Estimates from a network trained on simulations for possibly hypothetical materials

Calculations on Sr3Mg2Ge2N6 (space group P2) with ML-HSE06 hybrid DFT yield an electronic part of the relative permittivity (εel) of 4.8. Calculations on Tl4SeI6 (space group P4/mnc) with ML-HSE06, on the structure from r²SCAN+rVV10 yield a high-frequency dielectric constant (HSE06) of 6.5. With ML-r2SCAN meta-GGA, we obtain for Ga3ScAs4 (space group P-43m) an electronic part of the relative permittivity (εel) of 11. With ML-HSE06 hybrid DFT, we obtain for RbGaS2 (space group I4/mcm) an electronic part of the relative permittivity (εel) of 4.0. Calculations on Zn2SiS4 (space group I-42m) with ML-r2SCAN meta-GGA yield a r2SCAN high-frequency relative permittivity of 5.0. With ML-r²SCAN and r²SCAN+rVV10, we obtain for Li6Np2TeS7 (space group Cccm) an electronic part of the relative permittivity (εel) of 7.1. With ML-r²SCAN+U, we obtain for Zn3W2O8(TeO3) (space group C2/m) an electronic part of the relative permittivity (εel) of 4.4. With ML-HSE06 hybrid DFT, we obtain for RbYSi(CN2)4 (space group P2_12_12) an electronic part of the relative permittivity (εel) of 2.9.